Within ML-hybrid DFT (HSE06), Cl on O's site in ScTaO4 (P2/c) (remark: further charges may be stable) is found to have a (-/0) CTL above the VBM of 5.02 eV.
Within ML-r2SCAN with HSE06 band edges, P replacing Fe (P_Fe) in monoclinic FeK4Te3 (#12) (remark: further charges may be stable) is found to have a (-/0) CTL above the VBM of 1.61 eV.
Within ML-r2SCAN with HSE06 band edges, antisite Mo on the Si sublattice (Mo_Si) in monoclinic K3Zn2SiMoN13 (#11) (remark: further charges may be stable) is found to have a (-/0) CTL above the VBM of 3.15 eV.
C replacing O (C_O) in monoclinic GeTe2O6 (#14) was studied in ML-hybrid DFT (HSE06) (remark: further charges may be stable), where its (-/0) CTL above the VBM equals 3.58 eV.